Estimates for ideal, clean interfaces

crystal & method & ideal work of separation (W_sep) [J m⁻²] \\
\hline
NbAu₂(101̄0) on top of Nb₂AlC(0001) & estimated r2SCAN+rVV10 & 5.08 \\
Pd₂Ge(112̄1) on top of Ti₃Al(101̄0) & estimated r2SCAN+rVV10 & 3.72 \\